Output of a DFT surrogate for known or invented materials (not calculations).

formula	symmetry	case	theory	remark	result
Al0.375Ga0.625N/In0.1875Al0.5Ga0.3125N heterostructure, strained to AlN (0001)	-	-	ML-HSE06 + spin-orbit coupling	this method failed a lab check	conduction band offset (In0.1875Al0.5Ga0.3125N relative to Al0.375Ga0.625N) -0.5 eV
P6322 Ni3N(0001) on C2/c Nb2O5(100)	-	-	ML-r²SCAN+rVV10 with HSE06 band edges	this method failed a lab check	Φ_Bn 0.5 eV
BaLuF5(001) surface	C2/c	-	ML-r²SCAN	-	VBM depth below vacuum 7.6 eV
Sr3MgTaNbO9(11-20) surface	P3m1	-	ML-r²SCAN	-	surface energy γ 1.3 J/m^2
TiO(SeO4)	Pnma	C substituting for O	ML-DD-RSH-CAM	further charges may be stable	acceptor ionization energy (0/−) 4.2 eV
HoTa3O6	C2	-	ML-PBEsol+U	-	ε_∞ 8
Nd2(Si2O4)(HVO3)2·4H2O	P-1	-	ML-r²SCAN	-	compression modulus 71 GPa
Be2SnSiAs4	I-4	C substituting for As	ML-r²SCAN with HSE06 band edges	further charges may be stable	acceptor ionization energy (0/−) 0.0 eV
crystalline Re3Ti/a-Al2O3	-	-	ML-r²SCAN	a learned potential made the glass	unrelaxed interfacial separation energy per unit area 2.9 J/m^2
BiSb3O9	C2	-	ML-r²SCAN	-	low-frequency dielectric constant 17
amorphous 66.7SnO2·28.7In2O3·4.7Al2O3	-	-	ML-r²SCAN	a learned potential made the glass	static dielectric constant 15
Mg6In5Ge	P2/m	-	ML-r²SCAN, quasi-harmonic to first order	-	mean linear thermal expansion coefficient at 300 K from r2SCAN 23 ×10⁻⁶ K⁻¹
K4Li16Al3InO16	P2_1/c	-	ML-r²SCAN	-	low-frequency dielectric constant 10
CuNi2AuSr	P4/mmm	-	ML-HSE	-	estimated bandgap 0.0 eV
BaHf2N3	Immm	-	ML-r²SCAN	-	ω_p 3.1 eV
CuAuS4	Pm	-	ML-HSE	-	estimated bandgap 0.8 eV
orthorhombic Co2Si (001)/cubic Ag2O (110) Schottky contact	-	-	ML-r²SCAN+rVV10 with HSE06 band edges	this method failed a lab check	Φ_Bn 0.1 eV
Sc3CoC4 on Si(110)	-	-	ML-r²SCAN with HSE06 band edges	this method failed a lab check	Φ_Bn 0.4 eV
amorphous Hf0.66Al0.34O1.696N0.089	-	-	ML-r²SCAN+rVV10	a learned potential made the glass	density ρ 7.9 g cm⁻³
AgAuSc2O4(201) surface	Pmmn	from the bulk band edges	ML-HSE	-	VBM depth below vacuum 5.6 eV
Fr2LiGdBr6	Fm-3m	-	ML-r²SCAN+rVV10	-	formation energy per atom -2.1 eV/atom
La2CoSn	Fm-3m	-	ML-GGA-PBEsol	-	formation energy per atom -0.3 eV/atom
Na3OsTi2(CN2)6(11-21) surface	P-31m	-	ML-r²SCAN	-	surface energy γ 0.5 J/m^2
Ni6MoSe4O19	P1	-	ML-r²SCAN+U	without LO-TO splitting	maximum zone-center phonon frequency (no LO-TO splitting) 909 cm-1